Machine-learning estimates, not calculations

- Sr (001)/rock salt-type KCl (110) interface: estimated r2SCAN+rVV10 (remark: this method failed a lab check: a work of adhesion's change between two substrates) work of separation (WoS) 0.36 J/m²
- ZrSi (001)/Gd₂Ti₂O₇ (110) stack: estimated r2SCAN+rVV10 (remark: this method failed a lab check: work of separation) work of interfacial separation 1.73 J/m²
- I41/a ZrGeO4(001) on Fm-3m ScN(100): estimated r2SCAN+rVV10 work of interfacial separation 1.44 J/m²
- MoC (101̄0)/ScNiBi (110) stack: estimated r2SCAN+rVV10 (remark: this method failed a lab check: work of separation) work of interfacial separation 2.92 J/m²
- MgTe (101̄0)/Ag₂BaS₂ (0001) stack: estimated r2SCAN+rVV10 work of interfacial separation 0.77 J/m²
- Ag (110)/LaPd₃ (100) stack: estimated r2SCAN+rVV10 work of interfacial separation 2.34 J/m²
- TbAs (100)/Dy (101̄0) stack: estimated r2SCAN+rVV10 work of interfacial separation 1.74 J/m²
- Ti₃B₄ (001)/HfB₂ (101̄1) stack: estimated r2SCAN+rVV10 work of interfacial separation 3.48 J/m²
- CoSi₂ (110)/LaGaO₃ (100) stack: estimated r2SCAN+rVV10 (remark: this method failed a lab check: work of separation) work of interfacial separation 1.8 J/m²
- Mo (110)/SbI₃ (0001) stack: estimated r2SCAN+rVV10 (remark: this method failed a lab check: work of separation) work of interfacial separation 1.72 J/m²
- SrSe (100)/Mg₃Sb₂ (101̄1) stack: estimated r2SCAN+rVV10 work of interfacial separation 0.69 J/m²
- Ce (111)/rock salt-type KBr (110) interface: estimated r2SCAN+rVV10 (remark: this method failed a lab check: a work of adhesion's change between two substrates) work of separation (WoS) 0.49 J/m²